# Properties predicted by machine learning for materials that may not exist

Within ML-hybrid DFT (HSE06), zinc carbodiimide(310) (space group I-42d, No. 122) (from the bulk band edges) is found to have an ionization potential of 7.24 eV.

Within ML-DFT (r2SCAN), the (021) surface of Ba3HfZr2N6 (space group C2/m) (from the bulk band edges) is found to have an ionization potential of 2.21 eV.

Within ML-r²SCAN+U, the (100) surface of Hf2FeBiAs2O13 (space group P21/c) (from the bulk band edges) is found to have an ionization potential of 7.48 eV.

Within ML-r²SCAN+rVV10, AgAlSnS4(001) (space group P4322, No. 95) (from the bulk band edges) is found to have an ionization potential of 5.97 eV.

Within ML-r²SCAN+U, Sr3CaMn2O8(110) (space group P4mm, No. 99) (from the bulk band edges) is found to have an ionization potential of 5.93 eV.

Sr2PdPtO6(21-30) (space group R-3, No. 148) (from the bulk band edges) was studied in ML-DFT (r2SCAN), where its ionization potential equals 5.55 eV.

Within ML-DFT (r2SCAN), OsSbS(10-1) (space group P21/c, No. 14) (from the bulk band edges) is found to have an ionization potential of 5.01 eV.

TlBiW2O8(21-1) (space group C2/c, No. 15) (from the bulk band edges) was studied in ML-DFT (r2SCAN), where its ionization potential equals 7.02 eV.

Within ML-hybrid DFT (HSE06), CaSn2S3(01-11) (space group P-3m1, No. 164) (from the bulk band edges) is found to have an ionization potential of 3.90 eV.

Ra2MgPoO6(111) (space group Fm-3m, No. 225) (from the bulk band edges) was studied in ML-hybrid DFT (HSE06), where its ionization potential equals 5.11 eV.

Within ML-r²SCAN+rVV10, plumbous iodide(10-11) (space group P-3m1, No. 164) (from the bulk band edges) is found to have an ionization potential of 6.47 eV.

Within ML-hybrid DFT (HSE06), Ag2MnP2O7(001) (space group P-1, No. 2) (from the bulk band edges) is found to have an ionization potential of 6.79 eV.

Fe3GaS6(130) (space group Cmc21, No. 36) (from the bulk band edges) was studied in ML-hybrid DFT (HSE06), where its ionization potential equals 6.99 eV.

Within ML-DFT (r2SCAN), the (110) surface of Sr2GeO4 (space group Fd-3m) (from the bulk band edges) is found to have an ionization potential of 4.67 eV.

Within ML-DFT (r2SCAN), Ba3Sc2O6(001) (space group I4/mmm, No. 139) (from the bulk band edges) is found to have an ionization potential of 4.11 eV.

The (100) surface of Ca3Ga2P4 (space group Pnnm) (from the bulk band edges) was studied in ML-DFT (r2SCAN), where its ionization potential equals 3.51 eV.